# Machine-learning estimates for real and hypothetical materials

[ML-DFT (r2SCAN)] Ir2RhV (010) (Ama2, #40): surface energy = 3.0 J/m2
[ML-DFT (r2SCAN)] Hf6TeO14 (Pm, #6): formation energy = -3.4 eV/atom
[ML-DFT (r2SCAN)] La7Fe6NiPt6 (P-6m2): predicted band gap = 0.0 eV
[ML-DFT (r2SCAN)] TiZr deposited on a-HfO2, with 4.5 O/nm² at the interface (remark: a learned potential made the glass; this method failed a lab check): effective work function = 3.6 eV